Calculated results with some random noise added

{"formula": "zinc-blende AlAs", "sg": "F-43m", "case": "As vacancy directly beside an extra H atom between lattice sites", "xc": "approximate HSE06", "binding energy when E_F lies at the valence band's top [eV]": 1.03}
{"formula": "rutile GeO2", "sg": "P42/mnm", "case": "F_O-V_Ge pair", "xc": "approximate HSE06", "remark": "F_O–v_Ge can rearrange into a lower defect; v_Ge can rearrange into a lower defect", "fixed-charge binding energy (q = -2) [eV]": 2.31}
{"formula": "anatase TiO2", "case": "F on O's site next to Y on Ti's site", "xc": "approximate HSE06", "transition level above valence band (+1/0) [eV]": 0.44}
{"formula": "HfO2", "sg": "Pca21", "case": "Ti substituting for Hf adjacent to a vacancy left by a missing O atom", "xc": "approximate HSE06", "binding energy (positive if they attract) (Ti_Hf(-2) + v_O(-2) → Ti_Hf–v_O(-4)) [eV]": -0.24}
{"formula": "sapphire (Al2O3)", "case": "F_O-Zr_Al complex", "xc": "approximate HSE06", "transition level above valence band (+2/+1) [eV]": 5.65}
{"formula": "zinc-blende ZnS", "case": "single Na atom replacing Zn immediately neighbouring an empty Zn lattice site", "xc": "approximate HSE06", "remark": "Na_Zn–v_Zn can rearrange into a lower defect", "location of ε(-1/-3) above the valence band edge [eV]": 1.57}
{"formula": "wurtzite GaN", "case": "P at a site normally held by N in the first coordination shell of interstitial Li", "xc": "approximate HSE06", "energy lowering upon pairing, P_N(0) + Li_i(+1) → P_N–Li_i(+1) [eV]": -0.09}
{"formula": "β-Si3N4", "case": "-1 state of B(i)", "xc": "approximate r2SCAN", "migration barrier (along [0 0 1]) [eV]": 0.92}
{"formula": "antiferrodistortive SrTiO3", "case": "La substituting for Sr beside substitutional Al on the Ti sublattice", "xc": "approximate HSE06", "remark": "sensitive to the host's soft mode; the perfect host can distort, which the reference lacks", "+2/0 level relative to the VBM [eV]": 0.46}
{"formula": "silicon", "case": "interstitial Si atom immediately neighbouring substitutional B on the Si site", "xc": "approximate HSE06", "binding energy for E_F pinned at the conduction band's bottom [eV]": 0.65}
{"formula": "baddeleyite (ZrO2)", "case": "complex of the Ga-on-Zr substitution and the Y_Zr substitutional defect at nearest-neighbour separation", "xc": "approximate HSE06", "Fermi-level-dependent binding energy at mid-gap [eV]": -0.43}
{"formula": "C", "sg": "Fd-3m", "case": "Ge on the C sublattice in the first coordination shell of O occupying one C site", "xc": "approximate HSE06", "complex binding energy, Ge_C(0) + O_C(0) → Ge_C–O_C(0) [eV]": 1.79}